Estimates for ideal, clean interfaces

{"formula": "NbN(10-10) [P-6m2]/MoB2(01-12) [R-3m]", "xc": "ML-predicted r²SCAN+rVV10", "work of separation [J/m²]": 2.67}
{"formula": "HfGe2(010) [Cmcm]/Co2MnSi(110) [Fm-3m]", "xc": "ML-predicted r²SCAN+rVV10", "work of separation [J/m²]": 3.39}
{"formula": "Li3TaO4(001) [C2/c]/Ba3TiS5(001) [I4/mcm]", "xc": "ML-predicted r²SCAN+rVV10", "work of separation [J/m²]": 0.9}
{"formula": "ScPt3(111) [Pm-3m]/MoN(11-20) [P63mc]", "xc": "ML-predicted r²SCAN+rVV10", "work of separation [J/m²]": 3.79}
{"formula": "NbIr3(110) [Pm-3m]/ThNi2(10-11) [P6/mmm]", "xc": "ML-predicted r²SCAN+rVV10", "work of separation [J/m²]": 4.86}
{"formula": "Al(111) [Fm-3m]/Cd2GeAs4(001) [Pnma]", "xc": "ML-predicted r²SCAN+rVV10", "remark": "this method failed a lab check: work of separation", "work of separation [J/m²]": 0.84}
{"formula": "Li(110) on CaTiO3(001) (orthorhombic perovskite structure)", "xc": "ML-predicted r²SCAN+rVV10", "remark": "this method failed a lab check: a work of adhesion's change between two substrates", "work of separation [J/m²]": 1.28}
{"formula": "P4/mmm MnGa(001) on P63/mmc PdTe(10-10)", "xc": "ML-predicted r²SCAN+rVV10", "work of separation [J/m²]": 2.34}
{"formula": "Au(111) [Fm-3m]/ScNi2(100) [Fd-3m]", "xc": "ML-predicted r²SCAN+rVV10", "work of separation [J/m²]": 3.23}
{"formula": "VRh3(110) [Pm-3m]/CuAlS2(110) [I-42d]", "xc": "ML-predicted r²SCAN+rVV10", "remark": "this method failed a lab check: work of separation", "work of separation [J/m²]": 2.76}
{"formula": "NiAs(10-10) [P63/mmc]/Ti2AlC(0001) [P63/mmc]", "xc": "ML-predicted r²SCAN+rVV10", "work of separation [J/m²]": 3.6}
{"formula": "R-3m PtTe(0001) on Fm-3m Al(110)", "xc": "ML-predicted r²SCAN+rVV10", "work of separation [J/m²]": 0.89}